* H18C22SeBrN3O15 (Pm, no. 6): ML-r2SCAN with spin–orbit coupling spin-splitting parameter α of the valence band 0.0747 eV Å
* KLiSnPS4 (I-4): ML-r2SCAN with spin–orbit coupling spin-splitting parameter α of the valence band 0.0761 eV Å
* C7H10Cl6O8 (C2/c, no. 15): ML-r2SCAN with spin–orbit coupling spin-splitting parameter α of the valence band 0.0000 eV Å
* FrNbF6 (R-3, no. 148): ML-r2SCAN with spin–orbit coupling spin-splitting parameter α of the valence band 0.0000 eV Å
* Li8V2O9 (P-1, no. 2): ML-r2SCAN with spin–orbit coupling spin-splitting parameter α of the valence band 0.0000 eV Å
* CsAt2BiCl6 (C2/c, no. 15): ML-r2SCAN with spin–orbit coupling spin-splitting parameter α of the valence band 0.0000 eV Å
* Na3ScU2O9 (P-3m1, no. 164): ML-r2SCAN with spin–orbit coupling spin-splitting parameter α of the valence band 0.0000 eV Å
* Sr2ZnBiN (P21/m, no. 11): ML-r2SCAN with spin–orbit coupling spin-splitting parameter α of the valence band 0.0000 eV Å
* KHC3Te2 (P21/c, no. 14): ML-r2SCAN with spin–orbit coupling spin-splitting parameter α of the valence band 0.0000 eV Å
* Li2Pt(NH3)2(CN)6 (P-3m1, no. 164): ML-r2SCAN with spin–orbit coupling spin-splitting parameter α of the valence band 0.0000 eV Å
* La3Mg3Al3Ag2Br26 (P31c, no. 159): ML-r2SCAN with spin–orbit coupling spin-splitting parameter α of the valence band 0.0797 eV Å
* K2Li2CaBr6 (C2, no. 5): ML-r2SCAN with spin–orbit coupling spin-splitting parameter α of the valence band 0.0843 eV Å
* CsSb3Te2O4 (P63mc): ML-r2SCAN with spin–orbit coupling spin-splitting parameter α of the valence band 0.1927 eV Å
* CsLiCaThCl8 (P-1, no. 2): ML-r2SCAN with spin–orbit coupling spin-splitting parameter α of the valence band 0.0000 eV Å
* C9H8Br2O3 (P21): ML-r2SCAN with spin–orbit coupling spin-splitting parameter α of the valence band 0.0873 eV Å
* diyttrium dioxide sulfide (Pc, no. 7): ML-r2SCAN with spin–orbit coupling spin-splitting parameter α of the valence band 0.0730 eV Å
* Rb2LiCd2Cl7 (I4/mmm, no. 139): ML-r2SCAN with spin–orbit coupling spin-splitting parameter α of the valence band 0.0000 eV Å
* K3ThF7 (Cm): ML-r2SCAN with spin–orbit coupling spin-splitting parameter α of the valence band 0.1332 eV Å
* Rb3In2RhO6 (C2/m, no. 12): ML-r2SCAN with spin–orbit coupling spin-splitting parameter α of the valence band 0.0000 eV Å
* C8H20S2Si2 (P-1, no. 2): ML-r2SCAN with spin–orbit coupling spin-splitting parameter α of the valence band 0.0000 eV Å
* Na2LiAlGeF10 (P-1): ML-r2SCAN with spin–orbit coupling spin-splitting parameter α of the valence band 0.0000 eV Å
* Rb4SrTl2Br8 (P4/m, no. 83): ML-r2SCAN with spin–orbit coupling spin-splitting parameter α of the valence band 0.0000 eV Å
* SrSnAs2 (I-42d): ML-r2SCAN with spin–orbit coupling spin-splitting parameter α of the valence band 0.1972 eV Å
* SrSiAs2 (C2/c, no. 15): ML-r2SCAN with spin–orbit coupling spin-splitting parameter α of the valence band 0.0000 eV Å
* C8H11N5Se3 (P-1, no. 2): ML-r2SCAN with spin–orbit coupling spin-splitting parameter α of the valence band 0.0000 eV Å
* K2NaVO4 (P21/m): ML-r2SCAN with spin–orbit coupling spin-splitting parameter α of the valence band 0.0000 eV Å
* orthorhombic cadmium metatitanate (Pnma, no. 62): ML-r2SCAN with spin–orbit coupling spin-splitting parameter α of the valence band 0.0000 eV Å
* Fr2CeO3 (C2/m, no. 12): ML-r2SCAN with spin–orbit coupling spin-splitting parameter α of the valence band 0.0000 eV Å
* LaW2SbO9 (C2/c, no. 15): ML-r2SCAN with spin–orbit coupling spin-splitting parameter α of the valence band 0.0000 eV Å
* Fr3Y2ScS6 (C2/m): ML-r2SCAN with spin–orbit coupling spin-splitting parameter α of the valence band 0.0000 eV Å
* antimony dioxide (P-1, no. 2): ML-r2SCAN with spin–orbit coupling spin-splitting parameter α of the valence band 0.0000 eV Å
* BaAl2Se4 (P4/nbm, no. 125): ML-r2SCAN with spin–orbit coupling spin-splitting parameter α of the valence band 0.0000 eV Å